Surrogate-model predictions (not simulated directly).

[ML-r2SCAN+U] LiTiSi2S6 (space group C2/c): effective mass of holes = 7.7 mₑ
[an ML model of the study of adsorption in HSE06+D4 (starting from r2SCAN+rVV10's structures)] BiOS (space group I-4c2), (100) surface: adsorption energy E_ads of CO calculated using HSE06 with the D4 dispersion correction = -0.45 eV
[ML-r2SCAN+rVV10] a-Si0.02Se0.98 (remark: a learned potential made the glass): Young's modulus (Y) = 11.3 GPa
[ML-r2SCAN+rVV10] K2TiP2Pt3I6Cl10 (space group P-1): effective mass of holes = 3.15 mₑ